Formula & Space group & Method & Result \\
\hline
Ba$_{2}$Ir$_{3}$PdSn$_{4}$ & P$\bar{4}$m2 & ML-r2SCAN & cohesion energy 4.79 eV/atom \\
ruthenium monosilicide & I4$_{1}$/amd & ML-r2SCAN & real relative permittivity (n² − k²) at 633 nm 12.4 \\
Ca$_{3}$Pt$_{8}$ & C2/m & ML-r2SCAN & lowest free-carrier plasma energy 2.20 eV \\
B$_{2}$SbSc$_{4}$Se & P$\bar{6}$m2 & ML-r2SCAN & interband contribution to ε$_{2}$ at 0.75 eV 11.3 \\